Output of a DFT surrogate (not first-principles results).

Si–Al–Ge–O glass (22.4 at.% Si, 6.9 at.% Al, 5.2 at.% Ge and 65.5 at.% O) by ML-r2SCAN (remark: a learned potential made the glass) => static dielectric constant ε0 4.56
Zr–Al–O glass (20.1 at.% Zr, 15.8 at.% Al and 64 at.% O) by ML-r2SCAN (remark: a learned potential made the glass) => static dielectric constant ε0 17.2
glassy Ga4Sb by ML-r2SCAN (remark: a learned potential made the glass) => static dielectric constant ε0 23.4
amorphous Hf61Ba17Si14Al8 oxide by ML-r2SCAN (remark: a learned potential made the glass) => static dielectric constant ε0 14.2
Ti–Zr–Y–O glass (15.8 at.% Ti, 12 at.% Zr, 6.5 at.% Y and 65.6 at.% O) by ML-r2SCAN (remark: a learned potential made the glass) => static dielectric constant ε0 25.1
NbTeSe glass (atomic ratio Nb:Te:Se = 35:36:29) by ML-r2SCAN (remark: a learned potential made the glass) => static dielectric constant ε0 19.7
Si–Zr–O–N glass (21.6 at.% Si, 14.4 at.% Zr, 48 at.% O and 16 at.% N) by ML-r2SCAN (remark: a learned potential made the glass) => static dielectric constant ε0 11.3
amorphous In34Hf26As23Ga17 oxide by ML-r2SCAN (remark: a learned potential made the glass) => static dielectric constant ε0 14.1
Ti–Si–Zr–O glass (16.3 at.% Ti, 8.7 at.% Si, 8.3 at.% Zr and 66.7 at.% O) by ML-r2SCAN (remark: a learned potential made the glass) => static dielectric constant ε0 17.0
Nb–Si–La–O glass (18.2 at.% Nb, 9 at.% Si, 3.7 at.% La and 69.1 at.% O) by ML-r2SCAN (remark: a learned potential made the glass) => static dielectric constant ε0 15.2
amorphous Y43Zr24Pd23Ti10 oxide by ML-r2SCAN (remark: a learned potential made the glass) => static dielectric constant ε0 20.4
Al–Hf–Ta–O glass (26.2 at.% Al, 6.3 at.% Hf, 4.4 at.% Ta and 63 at.% O) by ML-r2SCAN (remark: a learned potential made the glass) => static dielectric constant ε0 11.7